Compound; Symmetry; System; Theory; Remark; Result
orthorhombic Ca3PdAs2; Pnma; -; ML-r2SCAN+rVV10; -; electron effective mass 0.69 electron masses
rhombohedral FeHf5Te3 (10-14) surface; R-3c; -; ML-r2SCAN; -; work function 3.60 eV
NaTl5Ti2O12; Pbam; (010) surface, from the bulk band edges; ML-HSE06; -; ionization energy 7.14 eV
LiUTl2ZnS5; P-1; -; ML-r2SCAN and HSE06; -; static dielectric constant 21.8
tetragonal CsAtF; I4/mcm; -; ML-GW (G₀W₀@r2SCAN); -; predicted band gap 3.65 eV
Cu(111) on SiO2(001) (α-cristobalite structure); -; -; ML-r2SCAN+rVV10 with HSE06 band edges; -; electron barrier 3.45 eV
orthorhombic Sr2Ga2S5; Pbca; -; ML-r2SCAN+rVV10; without LO-TO splitting; highest zone-center phonon 413 cm⁻¹
monoclinic Mg3Te2Se; Cc; substitutional F impurity at the Te site (FTe); ML-r2SCAN+rVV10 with HSE06 band edges; further charges may be stable; transition level above valence band (+1/0) 2.41 eV
SnCF8; Pc; -; ML-HSE06; -; predicted band gap 6.35 eV
monoclinic LiMg2Al2PTe4; P21; -; ML-HSE06; -; predicted band gap 3.13 eV
rhombohedral BaMn3FeF11; R3; -; ML-r2SCAN; -; hole mass 15.6 m_e
Pt3Ga/ZnTe (110) Schottky junction; -; -; ML-r2SCAN with HSE06 band edges; this method failed a lab check; electron barrier 1.21 eV
amorphous S29In5Se66; -; -; ML-r2SCAN+rVV10; a learned potential made the glass; density 3.75 g/cm³
bilayer of HgBi2Se4; -; -; ML-r2SCAN+rVV10; this method failed a lab check; work of separation 0.365 J/m²
orthorhombic BaSrS2; Pmmn; -; ML-r2SCAN+rVV10; -; electron effective mass 0.45 electron masses
rhombohedral CdAlSbTe; R3m; -; ML-HSE06; -; electronic permittivity 8.7
KPtIO6; P312; -; ML-HSE06; -; predicted band gap 3.81 eV
HoSc6P2; P4/mmm; (111) surface; ML-r2SCAN; -; work function 3.38 eV
β-Al1.25Ga0.75O3/β-Al0.25In0.5Ga1.25O3 on β-Al0.25Ga1.75O3(010); -; -; an ML model of a dielectric-dependent hybrid + SOC; this method failed a lab check; hole barrier from the first layer into the second -0.23 eV
cubic Sr2ZrIn3Pt3; Fm-3m; -; ML-r2SCAN; -; phonon-limited resistivity at 300 K 53 μΩ cm
triclinic C6H8GdNO9Se; P-1; -; ML-r2SCAN+rVV10; -; predicted band gap 3.45 eV
amorphous Ag16Ge15Te69 (at.%); -; -; ML-r2SCAN with HSE06's shift; "a learned potential made the glass; this method failed a lab check"; predicted Tauc gap 0.35 eV
cubic Er2Ti2O7 (erbium dititanate); Fd-3m; substitutional N impurity at the O site (NO); ML-DD-RSH-CAM; "further charges may be stable; 4f levels left out"; transition level above valence band (0/-1) 2.32 eV
amorphous SiO2/HfO2 with an oxide layer of 50% Lu and 50% Th; -; -; ML-r2SCAN; "a learned potential made the glass; this method failed a lab check; the HfO2 is largely crystalline"; threshold shift -0.285 V